Properties predicted by machine learning for possibly hypothetical materials (not first-principles results):

ML-r²SCAN+rVV10 run on trigonal Cu2Si3Te3C3 (P3m1) finished: modulus of elasticity in shear = 46.4 GPa
ML-r²SCAN run on Y5Mg19Al3Zn22 (Immm) finished: modulus of elasticity in shear = 43.8 GPa
ML-r²SCAN run on La6Ti3N10 (Cm) finished: modulus of elasticity in shear = 59 GPa
ML-r²SCAN run on CuZn3 (P-4m2) finished: modulus of elasticity in shear = 58 GPa